A fitted model's guesses for real and hypothetical materials (not simulated directly):

KLiZnSe2 (space group I-4m2)
functional: ML-r2SCAN meta-GGA
bulk modulus: 30.7 GPa

PbHf0.75Ge0.25O3/CaHfO3 on KTaO3(001)
functional: an ML model of a dielectric-dependent hybrid + spin-orbit coupling
remark: this method failed a lab check
electron barrier from the first layer into the second: 2.56 eV

ScW gate electrode on amorphous HfSiO4
functional: ML-r2SCAN meta-GGA
remark: a learned potential made the glass; this method failed a lab check
effective work function: 3.74 eV

InP/Ge, pseudomorphic on GaP0.875Sb0.125(110)
functional: ML-HSE06 + spin-orbit coupling
remark: this method failed a lab check
electron barrier from the first layer into the second: 0.17 eV

amorphous Al47Si18La18B17 oxynitride with 25% N
functional: ML-r2SCAN+rVV10
remark: a learned potential made the glass
density: 3.68 g/cm³

tetragonal CdZnTe2 (001) [zincblende (100)]/cubic YNiBi (110) heterojunction
functional: ML-r2SCAN+rVV10 with HSE06 band edges
valence offset (film less substrate): -1.11 eV

NiAlGaO4 (space group Imma)
functional: ML-r2SCAN+U
remark: without LO-TO splitting
highest zone-center phonon frequency: 756 cm-1

antimony in silver at 500 K
functional: ML-r2SCAN meta-GGA
free energy of segregation to grain boundaries: -0.18 eV

(01-12) Zr3RuZn2 surface (space group P-3m1)
functional: ML-r2SCAN meta-GGA
work function: 4.04 eV

KAu2Ti3 (space group P6/mmm)
functional: ML-GGA-PBEsol
predicted band gap: 0.00 eV

Ca4InSn3 (space group Pmm2)
functional: ML-r2SCAN meta-GGA
phonon-limited resistivity at 300 K: 58 μΩ cm

cubic ThN (100)/tetragonal HgCdTe2 (001) [zincblende (100)]
functional: ML-r2SCAN+rVV10 with HSE06 band edges
remark: this method failed a lab check
electron barrier: -0.37 eV

TmSc2Si (space group P4/mmm)
functional: ML-r2SCAN meta-GGA
formation energy: -0.43 eV/atom

NiRu4Ir4 (space group I4/mmm)
functional: ML-r2SCAN meta-GGA
plasma frequency: 5.28 eV

ordered Ba0.25Sr0.75TiO3 (space group I4mm), migration of the O vacancy, ion charge: -2, path: the easiest
functional: ML-HSE06 on a learned potential's paths
migration barrier: 0.50 eV

amorphous As15Ni6Se56Te23
functional: ML-r2SCAN+rVV10
remark: a learned potential made the glass
Young's modulus: 16.9 GPa